Rough figures, taken from calculations and perturbed at random

## 2H-AlN, Zr at an Al site paired with interstitial H
approximate HSE06 results
E_C − ε(0/-1): -0.12 eV